Estimated by a model fitted to DFT

Pm-3m TiRe(100) on R3m MoS2(0001); ML-estimated r2SCAN+rVV10 (remark: this method failed a lab check: work of separation); work of separation: 2 J/m²
monoclinic Ba$_3$As$_{14}$(011) covered by tetragonal HfSiS(001); ML-estimated r2SCAN+rVV10 (remark: this method failed a lab check: work of separation); work of separation: 0.24 J/m²
Fm-3m ThGe(100) on Fm-3m Co(100); ML-estimated r2SCAN+rVV10; work of separation: 3.11 J/m²
fluorite-type PtIn$_2$(111) covered by hexagonal Hf$_5$Ge$_3$(10-11); ML-estimated r2SCAN+rVV10; work of separation: 2.34 J/m²
rhombohedral CsICl$_2$(10-11) covered by orthorhombic MoP$_2$(010); ML-estimated r2SCAN+rVV10 (remark: this method failed a lab check: work of separation); work of separation: 0.8 J/m²
tetragonal CuInS$_2$(110) covered by bcc Na(110); ML-estimated r2SCAN+rVV10 (remark: this method failed a lab check: work of separation); work of separation: 1.26 J/m²
tetragonal V$_5$Si$_3$(110) covered by fcc Rh(111); ML-estimated r2SCAN+rVV10; work of separation: 5.95 J/m²
monoclinic Al$_2$O$_3$(100) covered by orthorhombic Cu$_2$GeTe$_3$(010); ML-estimated r2SCAN+rVV10 (remark: this method failed a lab check: work of separation); work of separation: 0.3 J/m²
Pm-3m TiTc(111) on R-3m CdCl2(0001); ML-estimated r2SCAN+rVV10 (remark: this method failed a lab check: work of separation); work of separation: 0.68 J/m²
Pnma SrNbO3(100) on P-421c Pd4Se(100); ML-estimated r2SCAN+rVV10; work of separation: 2.93 J/m²
cubic CuCl(110) covered by cubic YNiBi(110); ML-estimated r2SCAN+rVV10; work of separation: 1.22 J/m²
cubic SnF$_3$(100) covered by cubic ZnGa$_2$O$_4$(100); ML-estimated r2SCAN+rVV10; work of separation: 1.47 J/m²